Machine-learning estimates, not calculations

1. polar orthorhombic HfO2, Ta at a Hf site next to an extra, interstitial N atom: ML-estimated HSE06 (remark: shallow levels aren't counted) location of ε(-4/-5) above the valence band edge 5.76 eV
2. diamond, Fe substituting for C immediately neighbouring Ti occupying one C site: surrogate HSE06 (remark: shallow levels aren't counted) -1/-2 ionization level above the VBM 4.84 eV
3. zinc-blende ZnSe (space group F-43m), F_Se-Se_i pair: surrogate HSE06 (remark: shallow levels aren't counted) +1/-1 ionization level above the VBM 2.02 eV
4. wurtzite AlN, Ge on Al's site next to Mo on Al's site: surrogate HSE06 (remark: shallow levels aren't counted) +4/+3 thermodynamic level (from VBM) 0.34 eV
5. InGaZnO4 (space group P2/m), one Ca atom in place of a host Zn atom in the first coordination shell of a vacancy left by a missing O atom, an ordered alloy: ML-estimated HSE06 (remark: shallow levels aren't counted) transition level above valence band (+2/0) 2.55 eV
6. Cu2O (space group Pn-3m), Na_Cu-H_i pair: estimated HSE06 (remark: shallow levels aren't counted) position of the 0/-1 level above the VBM 1.5 eV
7. wurtzite BeO, single Cl interstitial and Te on the O sublattice on neighbouring sites: ML-predicted HSE06 (remark: shallow levels aren't counted) transition level above valence band (-1/-3) 8.99 eV
8. germanium, Zr_Ge-V_Ge complex: ML-HSE06 (remark: shallow levels aren't counted) thermodynamic -1/-2 level above the valence band 0.29 eV
9. bixbyite Sc2O3, W_Sc-Y_Sc pair: ML-HSE06 (remark: shallow levels aren't counted) transition level above valence band (+3/+2) 2.34 eV
10. zinc-blende ZnTe, 1NN complex of one Ni atom in an interstitial position with P substituting for Te: ML-estimated HSE06 (remark: shallow levels aren't counted) ε(0/-1) − E_V 0.89 eV
11. zinc-blende ZnS (space group F-43m), Ca at a site normally held by Zn in the first coordination shell of a single Cu interstitial: ML-predicted HSE06 (remark: shallow levels aren't counted) position of the +1/-1 level above the VBM 2.88 eV
12. rock-salt MgO, S_O-H_i pair: ML-predicted HSE06 (remark: shallow levels aren't counted) +1/-1 ionization level above the VBM 5.01 eV
13. α-quartz SiO2, nearest-neighbour configuration of substitutional Li on the Si site and Zr on the Si sublattice: estimated HSE06 (remark: shallow levels aren't counted) +1/0 charge-state transition energy above the VBM 1.57 eV
14. monoclinic ZrO2 (space group P21/c), nearest-neighbor pair of an O interstitial and an extra, interstitial Cr atom: ML-predicted HSE06 (remark: shallow levels aren't counted) position of the +4/+3 level above the VBM 0.41 eV
15. zinc-blende GaP, Nb_Ga-S_P pair: surrogate HSE06 (remark: shallow levels aren't counted) +2/+1 charge-state transition energy above the VBM 0.47 eV
16. 4H-SiC, Ag substituting for C paired with substitutional Ti on the Si sublattice: estimated HSE06 (remark: shallow levels aren't counted) location of ε(0/-1) above the valence band edge 1.35 eV